compound; symmetry; case; functional; remark; result
trigonal Al₂GeTe₂; P3̄m1, No. 164; -; ML-r2SCAN+rVV10; -; mass density 4.3 g cm⁻³
orthorhombic NbO(PO₄); P2₁2₁2₁, No. 19; -; ML-DFT (r2SCAN); -; Debye sound velocity vD 4.2 km/s
cubic LaPd₄Sn₁₂; Im3̄, No. 204; -; ML-DFT (PBEsol); -; mass density 8.1 g cm⁻³
orthorhombic SIrO₄; Cmmm, No. 65; -; ML-DFT (r2SCAN); -; T_MFA 122 K
trigonal YNiRhB₂Bi; P3̄m1, No. 164; -; ML-DFT (r2SCAN); -; single-crystal elastic constant C13 44 GPa
triclinic C₂₀H₂₂B₂V₂O₁₄; P1̄, No. 2; -; ML-r2SCAN+rVV10 shifted to the HSE06 gap; -; birefringence in the long-wavelength limit 0.27
orthorhombic Li₂(OH)I; Pnma, No. 62; F on the O site, growth conditions most conducive to defect formation; ML-r2SCAN with HSE06 band edges; further charges may be stable; formation energy (charge -1, Fermi level at VBM) 5.9 eV
hexagonal In₃Cu₁₆Ag; P6̄2m, No. 189; -; ML-DFT (r2SCAN); -; solar absorptance at zero transmittance 20 %
tetragonal Ru₂GaAlGe; I4₁/amd, No. 141; -; ML-DFT (r2SCAN); -; ε″ (interband, 1.25 eV) 13
CsSi3BP4; Pbcm; Be on B's site, in the growth that favours it most; ML-r2SCAN+rVV10 with HSE06 band edges; further charges may be stable; formation energy (charge 0, Fermi level at VBM) 1.0 eV
triclinic Ba₃Hf₂PuO₉; P1, No. 1; -; ML-hybrid DFT (HSE06); -; real part of the refractive index 2.0
orthorhombic BaMg₅S₆; Amm2, No. 38; -; ML-DFT (r2SCAN); -; magnetic moment per atom 0.00 μB/atom